Predictions of a model fitted to DFT.

CuInSe2(110) [I-42d] covered by MgSc2S4(100) [Fd-3m]
functional: ML-r2SCAN+rVV10 with HSE06 band edges
valence offset (film less substrate): -1.53 eV

TiO2(100) [P42/mnm] covered by Hf2N2S(0001) [P-3m1]
functional: ML-r2SCAN+rVV10 with HSE06 band edges
valence offset (film less substrate): 2.08 eV

Ag3PS4(100) [Pmn21] covered by BaAgSb(10-10) [P63/mmc]
functional: ML-r2SCAN+rVV10 with HSE06 band edges
valence offset (film less substrate): 1.96 eV

PbS(100) [Fm-3m] covered by PbTiO3(100) [P4mm]
functional: ML-r2SCAN+rVV10 with HSE06 band edges
valence offset (film less substrate): -1.66 eV

Cu3VSe4(110) [P-43m] covered by TiO2(110) [P42/mnm]
functional: ML-r2SCAN+rVV10 with HSE06 band edges
valence offset (film less substrate): -2.59 eV

CuInSe2(101) [I-42d] covered by BaTiO3(100) [P4mm]
functional: ML-r2SCAN+rVV10 with HSE06 band edges
valence offset (film less substrate): -2.04 eV

Fd-3m La2Hf2O7(110) on Pbcn CaNb2O6(010)
functional: ML-r2SCAN+rVV10 with HSE06 band edges
valence offset (film less substrate): 0.75 eV

Fm-3m BaF2(111) on C2/m In2Ge2O7(010)
functional: ML-r2SCAN+rVV10 with HSE06 band edges
valence offset (film less substrate): -1.81 eV

CuGaS2(110) [I-42d] covered by ZnSe(110) [F-43m]
functional: ML-r2SCAN+rVV10 with HSE06 band edges
valence offset (film less substrate): -0.34 eV

Fm-3m MgS(100) on I-42m Zr3GeO8(101)
functional: ML-r2SCAN+rVV10 with HSE06 band edges
valence offset (film less substrate): 2.02 eV

F-43m TiPtSn(110) on P63/mmc InSe(0001)
functional: ML-r2SCAN+rVV10 with HSE06 band edges
valence offset (film less substrate): 0.58 eV

SnO(001) [P4/nmm] covered by InSiTe3(0001) [P-31m]
functional: ML-r2SCAN+rVV10 with HSE06 band edges
valence offset (film less substrate): -0.79 eV